{"compound": "Sn5AuCu6", "space_group": "P6/mmm", "method": "ML-DFT (r2SCAN)", "−ε1/ε2 at 633 nm": 1.07}
{"compound": "monoclinic AlGa3N4(010) [wurtzite (11-20)]/monoclinic CaGa4O7(110) stack", "method": "ML-r2SCAN+rVV10", "dipole potential step across the interface [eV]": 0.42}
{"compound": "C7H6S6O6", "space_group": "P-1, No. 2", "method": "ML-r2SCAN+rVV10 shifted to the HSE06 gap", "threshold energy for direct absorption of 1 per micrometer [eV]": 3.11}
{"compound": "Ba3Te2S", "space_group": "P-3m1, No. 164", "method": "ML-r2SCAN and r2SCAN+rVV10", "ε_ionic": 7.1}
{"compound": "InAcO3", "space_group": "Pnma, No. 62", "method": "ML-DFT (r2SCAN)", "me* along c [m_0]": 0.35}
{"compound": "Co6RhNi2Y3", "space_group": "R-3m, No. 166", "method": "ML-DFT (r2SCAN)", "Debye temperature TD [K]": 300}
{"compound": "Zn4Sc3Ca", "space_group": "P4/mmm, No. 123", "method": "ML-DFT (r2SCAN)", "volume-normalized absorption cross section of a small nanosphere in water (700–1350 nm) [μm²/μm³]": 8.7}
{"compound": "Ti3Ni2O8", "space_group": "C2/m, No. 12", "system": "absolute temperature 300 K", "method": "ML-r2SCAN+U", "phonon frequency below which 90% of the heat is carried [cm^-1]": 195}